formula, functional, electron barrier [eV]
Bi(0001)/Li3PO4(110) interface, ML-r2SCAN+rVV10 with HSE06 band edges, 5.10